Estimates, from a fitted model

Table. ML-estimated volume per atom [Å³].
B0.8Si0.2As is 15.13
Ho2Ge5O13 (P-1) is 12.02
H5K4SClN2 is 18.43
Cd2Ge3Se3 is 25.0
Rb8AlAu3S4 is 34.0
LuH2BrO2 is 12.57
CdHg3C6O6N6Br2 (R3c, #161) is 18.04
Na4Zn3Sb4O15 is 12.31
P4H16Fe3C4O4 is 10.61
LiVSeS5 is 21.0
Mg5SiI6O4 is 25.6
Tb6Tc3I5 is 29.2
Li4CeH7O9 is 9.37
K2CuP2H2S6 is 21.8
CdAg12.92Cu0.08Ge3S16 is 22.1
P2CSe is 22.1
Sr3Ir2O9 is 13.08
Ga4CrPt2Rh is 14.34
PrCd2Ca (Cmcm, #63) is 28.0
NiGeF6 is 11.79
C18H2Fe2F5NO2 is 13.20
Rb7MnPb6Br21 is 35.8
InH5C5NO3 is 10.98
Rb3Tl3CoAu3Br17 is 33.0